Estimates, from a fitted model

Columns: ML-estimated highest phonon frequency [THz]; ML-estimated formation enthalpy [eV per atom]; ML-estimated H_V [GPa]
Ni3WSe6 = 9.0 -0.38 3.2
Ba2Sn3O8 (barium tin oxide) = 21 -2.41 6.7
Cs0.4Ag0.6InO2 = 18 -1.48 4.6
CrPbS4 = 14 -0.53 2.3
Br3FeO9 = 27 -0.25 2.6
CdO6SeSr2 = 24 -2.12 6.1
GeNaSe3Y = 7.1 -1.30 2.0
Be3P2 (triberyllium diphosphide) (P42/nmc) = 21 -0.49 9
Mg4TiO6 (magnesium titanium oxide) = 22 -3.15 10
Cmce As0.14Sb0.86 = 5.4 0.00 1.3
SnAs0.02P0.98 = 6.1 -0.16 2.4
BaGa4Ge12 = 7.6 -0.13 4.3
TmMnH4C3O5 = 90 -1.42 3.0
Na3CoGe2N0.15Cl0.85O6 = 28 -1.90 2.8
LaMn0.97Ga0.03O3 (lanthanum manganese gallium oxide) = 19 -2.96 9
Co2NiSe4 (cobalt nickel selenide) = 8.4 -0.37 4.3
CsGe3O9Ta = 30 -2.27 6.1
CsEuH3 (cesium europium hydride) = 27 -0.52 1.8
K2.91Na0.09CoO2 (potassium sodium cobalt oxide) = 16 -1.30 2.0
Cu2S5 (copper sulfide) (P212121) = 15 -0.12 2.6
Cu4I3KLi2O15 = 25 -0.96 4.2
As2NaO6Rb = 29 -1.79 2.1
ITeTi = 8.3 -0.88 1.7
Pnma Sr4SiN4 = 27 -1.09 5.7
RbMnP2S6 = 18 -0.77 1.7
Ba2SrWO6 (barium strontium tungsten oxide) (I4/m) = 24 -2.98 5.8
Mn7BiS12 (manganese bismuth sulfide) = 12 -0.75 2.9
CsFe(SO4)2 = 38 -1.78 4.4
KAuSi2 = 16 -0.15 3.1
BaFFeO5Te = 24 -2.14 4.9
Al3GdO12Y4 = 24 -3.80 11
CsSc(WO4)2 = 30 -2.63 4.6